formula & functional & remark & formation energy [eV/atom] \\
\hline
Si–O–N glass (34.9 at.% Si, 56 at.% O and 9.1 at.% N) & ML-r2SCAN+rVV10 & a learned potential made the glass & -2.6 \\
SiCN0.273 glass (2.302 g/cc) & ML-r2SCAN+rVV10 & a learned potential made the glass & 0.1 \\
Ge–Zn–O glass (30.1 at.% Ge, 4.9 at.% Zn and 65 at.% O) & ML-r2SCAN+rVV10 & a learned potential made the glass & -1.7 \\
CoTaP glass (atomic ratio Co:Ta:P = 70:17:13) & ML-DFT (r2SCAN) & a learned potential made the glass & -0.1 \\